# Learned estimates of DFT results for possibly hypothetical materials (not calculations)

## AgLa₂RbS₄ [#63]
ML-r²SCAN+rVV10 shifted to the HSE06 gap results
E_onset (direct absorption, α = 10/μm): 3.53 eV

## Ni₃Se₄Sr [#187]
ML-DFT-r2SCAN results
Fermi-level spin polarization magnitude: 0.2 %

## MnMo₄Ti₃ [#166]
ML-DFT-r2SCAN results
spin polarization of the density of states at the Fermi level: -1 %

## SbTe₃Y₄ [#139]
ML-r²SCAN+rVV10 results
Im ε_inter at ħω = 3 eV: 5.46

## AgCa₆PtY₂ [#225]
ML-DFT-r2SCAN results
Im ε_inter at ħω = 2 eV: 9.4

## Os₃S₂ [#155]
ML-DFT-r2SCAN results
crystal density: 13.4 g cm⁻³

## Cd₆HgSe₆SnTe₂ [#5]
ML-r²SCAN+rVV10 and r²SCAN results
maximum piezoelectric energy-harvesting figure of merit (FOM): 0.88 GPa

## Nb15CoSc16 [Cmm2]
ML-DFT-r2SCAN results
atomisation energy per atom: 5.15 eV per atom

## Ge₂Pd [#227]
ML-DFT-r2SCAN results
Poisson's ratio ν: 0.418

## N₃ScTi₂ [#164]
ML-DFT-r2SCAN results
visible transmittance T_vis at a film thickness of 10 nm: 76.9 %

## B₄CaS₇ [#31]
ML-DFT-r2SCAN results
hole effective mass along the c axis: 1.66 m_e

## Ca₃N₇V₃ [#13]
ML-DFT-r2SCAN results
sub-gap reflectivity R: 0.216